Machine-learning estimates, not calculations

Calculations on Si substituting for Zr adjacent to a single Sr atom replacing Zr in Hf0.5Zr0.5O2 in hafnia's polar orthorhombic form, with Hf and Zr in alternate (001) planes with surrogate HSE06 yield a binding energy (positive if they attract) (Si_Zr(0) + Sr_Zr(0) → Si_Zr–Sr_Zr(0)) of 1.55 eV.
Calculations on P at a Mo site beside Ca at a Mo site in molybdenite (MoS2) in P63/mmc with estimated HSE06 yield a binding energy with the Fermi level at the conduction band's bottom of -0.26 eV.
With estimated HSE06, we obtain for substitutional Se on the N site in the first coordination shell of a vacancy left by a missing N atom in wurtzite AlN in P63mc a pair binding energy (Se_N(+1) + v_N(0) → Se_N–v_N(+1)) of 0.71 eV.
Calculations on one N atom in place of a host Si atom next to Mg at a site normally held by Si in diamond cubic Si with ML-estimated HSE06 (remark: shallow levels aren't counted) yield a location of ε(+1/0) above the valence band edge of 0.13 eV.
With ML-HSE06, we obtain for a nearest-neighbor pair of a Ni_i interstitial and Zn in place of one In atom in In0.5Ga0.5As, with In and Ga in alternate (001) planes (the real alloy is mostly random) (remark: shallow levels aren't counted) a E(+1/0) − E_VBM of 0.35 eV.
With ML-HSE06, we obtain for the Ga_Si substitutional defect and a single Sc atom replacing Ge side by side in zinc-blende SiGe (an ordered alloy) a binding energy (positive if they attract) (Fermi level at the conduction band's bottom) of -0.49 eV.
Calculations on lithium on the beryllium site paired with a C_i interstitial in wurtzite BeO with ML-HSE06 yield a binding energy of the -3 complex of -0.76 eV.
Calculations on Ta on Hf's site next to interstitial Cu in monoclinic HfO2 in P21/c with ML-HSE06 yield a binding energy when E_F lies at mid-gap of -0.05 eV.
Calculations on the nearest-neighbour pair of the K_i defect and W substituting for In in bixbyite In2O3 with surrogate HSE06 yield an energy released by the reaction W_In(+3) + K_i(+1) + 2 e⁻ → W_In–K_i(+2) of -0.58 eV.
Calculations on the As_O-Cl_i pair in cuprite Cu2O with ML-estimated HSE06 yield a reaction energy gain for As_O(0) + Cl_i(+1) → As_O–Cl_i(+1) of 1.02 eV.
Calculations on the first-neighbour pair formed by a single Ga atom replacing As and the Na-on-Ga substitution in zinc-blende GaAs with ML-estimated HSE06 yield a defect-pair binding energy for Ga_As(0) + Na_Ga(-1) → Ga_As–Na_Ga(-1) of 1.09 eV.
With ML-estimated HSE06, we obtain for Zn on Ge's site next to interstitial H in hexagonal GeO2 a neutral binding energy of 4.96 eV.
Calculations on the Ge_C-Co_i pair in diamond with ML-estimated HSE06 yield a binding energy of the neutral pair of 0.07 eV.
Calculations on substitutional Lu on the Pt sublattice diffusing with a Pt vacancy in Pt (fcc) with ML-predicted r2SCAN yield a migration barrier of 1.74 eV.
With ML-predicted HSE06, we obtain for the As_In-Cd_In pair in ZB InP an equilibrium binding energy at mid-gap of 0.6 eV.
Calculations on a complex of Al at an In site and a Na atom occupying an In site in InGaZnO4 in P2/m (an ordered alloy) with ML-predicted HSE06 (remark: shallow levels aren't counted) yield a transition level above valence band (-1/-2) of 1.11 eV.
Calculations on Au in interstitial configuration [-1] in LaAlO3 in R-3c (rhombohedral) with ML-predicted r2SCAN yield an energy barrier for diffusion (excluding formation) of 1.32 eV.
Calculations on As on N's site next to Cu on Ga's site in wurtzite GaN with surrogate HSE06 (remark: shallow levels aren't counted) yield a transition level above valence band (+2/+1) of 0.23 eV.
With surrogate HSE06, we obtain for Ge in place of one Si atom paired with an extra, interstitial Fe atom in 4H-SiC a charge-conserving binding energy for Ge_Si(0) + Fe_i(0) → Ge_Si–Fe_i(0) of 0 eV.
With ML-estimated HSE06, we obtain for a complex of F in place of one N atom and Zr in place of one Si atom in sinoite (Si2N2O) a binding energy with the Fermi level at mid-gap of 1.11 eV.
With ML-estimated HSE06, we obtain for Se on the O site next to a Cu_i interstitial in bixbyite Y2O3 (remark: shallow levels aren't counted) a transition level above valence band (+4/+3) of 0.61 eV.
Calculations on the Br_N-F_N pair in BN in F-43m with ML-estimated HSE06 (remark: shallow levels aren't counted) yield a +4/+2 charge-state transition energy above the VBM of 2.09 eV.
With estimated r2SCAN, we obtain for migration of interstitial yttrium in SnO2 in P42/mnm (rutile, charge +3) a migration enthalpy of 0.86 eV.
Calculations on the nearest-neighbour pair of substitutional Ga on the Zn site and Sr occupying one Zn site in cubic ZnTe with ML-estimated HSE06 (remark: shallow levels aren't counted) yield a position of the +1/-1 level above the VBM of 2.08 eV.
With ML-predicted r2SCAN, we obtain for interstitial Ta diffusion in GaP in F-43m (zinc-blende, charge +2) an activation energy for migration of 1.82 eV.
Calculations on Sr substituting for Zr with the Mn-on-Zr substitution as its nearest neighbour in monoclinic ZrO2 with surrogate HSE06 (remark: shallow levels aren't counted) yield a transition level above valence band (-3/-4) of 3.47 eV.
Calculations on diffusing Sn interstitials [+2] in Al2O3 (corundum) with ML-predicted r2SCAN yield a migration barrier of 2.59 eV.
Calculations on La in place of one Mg atom next to an extra, interstitial H atom in MgO in Fm-3m with estimated HSE06 yield a binding energy of the +2 complex of -0.36 eV.
With ML-HSE06, we obtain for a complex of the N_i defect and one Ti atom in place of a host Ca atom at nearest-neighbour separation in fluorite CaF2 an energy released by the reaction Ti_Ca(+1) + N_i(-1) → Ti_Ca–N_i(0) of 1.57 eV.
Calculations on the -1 state of interstitial Br atoms in SiO2 in P3221 (α-quartz) with ML-predicted r2SCAN yield a kinetic barrier to long-range diffusion of 0.3 eV.
Calculations on the Na_Si-Sr_Si pair in β-Si3N4 with estimated HSE06 yield a defect-pair binding energy for Na_Si(-1) + Sr_Si(0) → Na_Si–Sr_Si(-1) of 2.34 eV.
With ML-estimated HSE06, we obtain for Ta replacing a Zn atom beside Al on the Zn site in B4 ZnO (remark: shallow levels aren't counted) a E_C − ε(+4/+3) of 1.14 eV.